ML estimates for materials that may not exist

Q: What does ML-HSE06+SOC give for the interface of In0.1875Al0.1875Ga0.625Sb with In0.1875Al0.8125As0.1875Sb0.8125, (001) orientation, at the in-plane lattice constant of InP (remark: this method failed a lab check)?
A: The conduction band discontinuity ΔEc (positive if higher in In0.1875Al0.8125As0.1875Sb0.8125) is 0.01 eV.

Q: What does ML-r2SCAN+rVV10 give for monolayer GeS on IrTe2?
A: The work of separation without relaxation is 0.34 J m-2.

Q: What does ML-r²SCAN give for NaMnFeO5 (Cmc21)?
A: The hole eff. mass is 4.3 mₑ.

Q: What does ML-r²SCAN give for Co2Ge5Mn3(10-11) surface (P-3m1, no. 164)?
A: The work function φ is 4.46 eV.